These calculated values have been blurred a little, so none is exact.

Method: approximate r2SCAN+rVV10; property: work of separation W_sep; structure: orthorhombic Ba5Sb4 (001)/orthorhombic GaO2H (100); value: about 0.59 J/m².
System: Ca on Zr's site next to interstitial F in monoclinic ZrO2 (P21/c) (remark: Ca_Zr–F_i can rearrange into a lower defect); functional: approximate DFT (r2SCAN); metastable (3-/2-) defect level above the top of the valence band: 1.07 eV.
For a Σ5(210) grain boundary in Cu with Si for its tight atom, in a 2-fold cell, the ΔE_seg per defect at the approximate DFT (r2SCAN) level of theory is about -0.08 eV.
Within approximate r2SCAN with HSE06 band edges, the n-type Schottky barrier for the interface between NiP and InGaP2 (001) (remark: this method failed its lab check) comes to about 1.0 eV.
With approximate DFT (r2SCAN), the impurity-vacancy binding energy (positive for attraction) for diffusion of molybdenum-site rhenium via molybdenum vacancies in bcc Mo is about 0.22 eV.
The value we adopt for the approximate hybrid DFT (HSE06) metastable (0/+) defect level above the top of the valence band of the hydrogen interstitial (H(i)) in w-AlN is 4.16 eV.
For the E_rel (lowest found at r = 5.45 Å, q = +2, zero at the nearest pair) for the complex formed by a substitutional selenium impurity and a substitutional tin impurity (Se(Si)–Sn(Si)) in diamond cubic Si, the approximate DFT (r2SCAN) value is about 0.40 eV.
Our approximate hybrid DFT (HSE06) estimate of the pair binding energy for E_F = E_v + E_g/2 (positive = bound) for the complex formed by nitrogen substituting for oxygen and silicon substituting for aluminum (N(O)–Si(Al)) in theta-Al2O3 is about 1.72 eV.
According to approximate r2SCAN with HSE06 band edges, the p-type Schottky barrier for the interface between HfSi2 and InAlAs2 (001) (remark: this method failed a lab check: a barrier's change between two contacts on one III–V crystal; this method failed a lab check: a barrier's change between two nitrides or other such compounds on Si or Ge) equals about 0.62 eV.
Using approximate DFT (r2SCAN), we find that the bulk-to-interface segregation energy ΔE_seg (In0.5Ga0.5As bulk reference) for Cu as an interstitial at the interface of In0.5Al0.5As on In0.5Ga0.5As(001) (1.44×10¹⁴ per cm²) is 0.13 eV.
Result for Co migration by the interstitial mechanism in ZrO2 (P21/c, monoclinic, charge +2, unpaired electrons: 1) (remark: If the spin changes on the way, to 3 unpaired electrons, the barrier in r2SCAN could be as low as 2.90 eV; If the spin changes on the way, to 3 unpaired electrons, the barrier in HSE06 could be as low as 2.59 eV), approximate DFT (r2SCAN) level, upper limit of the migration energy for three-dimensional diffusion: 3.58 eV.
Applied to Ir in Au at 700 K, approximate DFT (r2SCAN) gives the segregation free energy at grain boundaries (ΔF_seg) as about 0.03 eV.
